Formula & Symmetry & Functional & Predicted smallest direct band-gap energy E$_{g}$,dir [eV] \\
\hline
Ba5Bi2O8 & C2/m & ML-hybrid DFT (HSE06) & 2.9 \\
potassium magnesium scandium chloride (KMgScCl$_{6}$) & P-31c, No. 163 & ML-r2SCAN+rVV10 & 4.6 \\
Hg2U2O7 & C2/m & ML-r2SCAN+U & 1.9 \\
indium barium selenide (In$_{4}$BaSe$_{7}$) & Pmn2$_{1}$, No. 31 & ML-hybrid DFT (HSE06) & 2.2 \\
Ba2HgF6 & Cmce & ML-DFT (r2SCAN) & 3.6 \\
Cs$_{2}$Mg$_{6}$PoC$_{3}$N$_{6}$O$_{6}$ & C2/c, No. 15 & ML-hybrid DFT (HSE06) & 3.8 \\
Si2Te & Cmcm & ML-hybrid DFT (HSE06) & 0.4 \\
CaGeF$_{6}$ & R-3, No. 148 & ML-DFT (r2SCAN) & 7.6 \\